Task: estimate the ML-r2SCAN+rVV10 result for a-In0.57Al0.43O1.5 (remark: a learned potential made the glass).
Answer: tensile modulus 120 GPa

Task: estimate the ML-r2SCAN+rVV10 result for amorphous Ti0.63La0.37 alloy (mass density 2.106 g cm⁻³) (remark: a learned potential made the glass).
Answer: tensile modulus 45.1 GPa

Task: estimate the ML-r2SCAN+rVV10 result for a-Si–C–N (62 at.% Si, 18 at.% C and 20 at.% N, mass density 1.986 g cm⁻³) (remark: a learned potential made the glass).
Answer: tensile modulus 97 GPa

Q: What does ML-r2SCAN+rVV10 give for melt-quenched amorphous 92.2ZrO$_{2}$-3.6Al$_{2}$O$_{3}$-4.1TiO$_{2}$ (mol%) (remark: a learned potential made the glass)?
A: The tensile modulus is 141 GPa.

Q: What does ML-r²SCAN give for amorphous N86B14 (remark: a learned potential made the glass; the modulus is about 15% above a fully relaxed glass's)?
A: The tensile modulus is 45.6 GPa.

Q: What does ML-r2SCAN+rVV10 give for amorphous Zn43In34Ga23 oxide (remark: a learned potential made the glass)?
A: The tensile modulus is 101 GPa.

Q: What does ML-r2SCAN+rVV10 give for a-Ge0.34As0.24Te0.18Se0.24 (remark: a learned potential made the glass)?
A: The tensile modulus is 27.0 GPa.

Task: estimate the ML-r2SCAN+rVV10 result for a-Sn0.51Al0.07Se0.42 (remark: a learned potential made the glass).
Answer: tensile modulus 31.8 GPa